Surrogate-model predictions

compound	functional	remark	work of separation [J/m²]
β-Mo₂N(101)/hexagonal Ta₂GaC(0001)	ML-r2SCAN+rVV10	-	4.8
film of Pb(111) on MoSi₂(101)	ML-r2SCAN+rVV10	this method has passed no lab check, and failed one on pairs that react	1.5
fcc Pd(110)/cubic LaTe(100)	ML-r2SCAN+rVV10	-	3
CsCl-type NdHg(110)/rhombohedral SmSI(0001)	ML-r2SCAN+rVV10	this method failed a lab check: work of separation	0.7
fluorite-type NiSi₂(111)/cubic NaCl(100)	ML-r2SCAN+rVV10	this method failed a lab check: work of separation	0.3
hexagonal Ru(10-11)/orthorhombic YSi(010)	ML-r2SCAN+rVV10	-	3.2
orthorhombic Y₃TaO₇(110)/trigonal Ag₂BaS₂(0001)	ML-r2SCAN+rVV10	-	0.8
bcc Mo(100)/hexagonal MgB₂(10-11)	ML-r2SCAN+rVV10	-	3.9
hexagonal Pd₂Ge(10-10)/cubic TaC(100)	ML-r2SCAN+rVV10	-	2.1
skutterudite IrAs₃(110)/cubic SrCl₂(110)	ML-r2SCAN+rVV10	-	0.6
film of Pd(111) on Zr-terminated Zr₂SnC(0001)	ML-r2SCAN+rVV10	this method has passed no lab check, and failed one on pairs that react	5.3
AlB2-type YSi₂(10-11)/cubic LaMg₂(111)	ML-r2SCAN+rVV10	-	2